A fitted model's guesses for possibly hypothetical materials (not calculations):

| Compound | Symmetry | Theory | Mean atomic volume [Å³/atom] |
|---|---|---|---|
| ZrSi2B2Mo4 | P42/n | ML-r2SCAN+rVV10 | 13 |
| triclinic Cu4SnIr3Cl4O10 | P-1 | ML-r2SCAN | 15 |